{"formula": "Zr3Ti2In3Sn2Ru5", "sg": "P4/nmm, No. 129", "xc": "ML-r2SCAN+rVV10", "bulk modulus B [GPa]": 138}